A fitted model's guesses for possibly hypothetical materials (not calculations)

* Au₂Ni₃Si in Cm, monoclinic: ML-r²SCAN bulk modulus 181 GPa
* IrO₆TaTl in P3̄1c, trigonal: ML-r²SCAN bulk modulus 96 GPa
* silicon (Si) in P6₃/mmc, hexagonal, As_Si defect: ML-HSE (remark: further charges may be stable) transition level above valence band (+1/0) 0.91 eV
* two-layer MgHBr slab: ML-r2SCAN+rVV10 (remark: this method failed a lab check) work of separation 0.219 J/m²
* NdS(100) on top of InGaAs₂(100) [zincblende (110)]: ML-r2SCAN+rVV10 with HSE06 band edges (remark: this method failed a lab check; 4f levels left out) electron barrier 0.14 eV
* AsN₁₆P₇Sn₄ in I4₁/amd, tetragonal: ML-r²SCAN (remark: without LO-TO splitting) highest zone-center phonon 1288 cm-1
* Cd₂Se₃Ti in P2₁, monoclinic, (001) face: ML-r²SCAN ionization potential 4.92 eV
* Li₃Mg₂O₁₇Sc₂Te₃V in C2/c, monoclinic: ML-r²SCAN electron effective mass 2.45 m_e